ML-r²SCAN+rVV10 predicts that B-terminated NbB2(0001) with a Ca(001) overlayer (remark: this method failed a lab check) has a contact angle of 0 deg.

ML-r²SCAN+rVV10 predicts that Cr(110) on Ta2Si(112) (CuAl2 structure) (remark: this method failed a lab check) has a contact angle of 71 deg.

ML-r²SCAN+rVV10 predicts that Pt(111) on Ti-ended CaTiO3(010) (orthorhombic perovskite structure) (remark: this method failed a lab check) has a contact angle of 111 deg.

ML-r²SCAN+rVV10 predicts that LaAlO3(10−10) with a Ca(001) overlayer (remark: this method failed a lab check) has a contact angle of 5 deg.

ML-r²SCAN+rVV10 gives ScPO4(100) with a Cu(111) overlayer (remark: this method failed a lab check) a contact angle of 131 deg.

ML-r²SCAN+rVV10 predicts that CuZn(110) on B-ended TaB2(0001) (aluminium diboride structure) (remark: this method failed a lab check) has a contact angle of 44 deg.

ML-r²SCAN+rVV10 gives Y2Si2O7(110) with an Y(0001) overlayer (remark: this method failed a lab check) a contact angle of 73 deg.

ML-r²SCAN+rVV10 gives K(110) on Al-ended AlB2(0001) (aluminium diboride structure) (remark: this method failed a lab check) a contact angle of 0 deg.

ML-r²SCAN+rVV10 predicts that VSi2(11−21) with a Ni(001) overlayer (remark: this method failed a lab check) has a contact angle of 57 deg.

ML-r²SCAN+rVV10 gives Al2SiO5(101) with an Al(111) overlayer (remark: this method failed a lab check) a contact angle of 105 deg.

ML-r²SCAN+rVV10 predicts that K-terminated KMgF3(001) with an Al(001) overlayer (remark: this method failed a lab check) has a contact angle of 144 deg.

ML-r²SCAN+rVV10 predicts that Zn(0001) on SnO2(110) (rutile structure) (remark: this method failed a lab check) has a contact angle of 9 deg.

ML-r²SCAN+rVV10 predicts that Ca(001) on MoSi2(001) (molybdenum disilicide structure) (remark: this method failed a lab check) has a contact angle of 0 deg.

ML-r²SCAN+rVV10 predicts that corundum-type In2O3(0001) with a Rh(001) overlayer (remark: this method failed a lab check) has a contact angle of 118 deg.

ML-r²SCAN+rVV10 gives ZrSi2(001) with a Ce(001) overlayer (remark: this method failed a lab check) a contact angle of 19 deg.

ML-r²SCAN+rVV10 predicts that CuZn(110) on PbWO4(001) (scheelite structure) (remark: this method failed a lab check) has a contact angle of 133 deg.